Estimates, from a fitted model

Table. ML-estimated band gap [electron volts].
VFe₀.₇₅Os₀.₂₅Sb 0.46
Ag0.9Li0.1CuHgSiSe4 [I-4] 1.21
Nb₂AlAsO₆ 1.86
C₁₈H₄₂Bi₂Cl₀.₆I₈.₄N₃ 1.76
Lu₃PSe₂O 1.59
Mo0.2S0.8PH3O7 3.65
PbSb₀.₆Bi₀.₄O₂I 2.30
CsSb₀.₉₈As₀.₀₂Te₂ 0.45
orthorhombic Cs₀.₃K₀.₇GdHgSe₃ [Cmcm] 2.41
Fe5Te4Cl2O12 2.74
TaAg₃Se₄ 2.26
Na₂Ga₂N₂O₇ 3.51
K4CoW3.92Mo0.08O15 2.70
cubic Zn₂Si [Fm3̄m] 0.90
CdGe₀.₈Si₀.₂As₂ 0.81
BeAg₁₁GeSb₃S₁₃ 1.88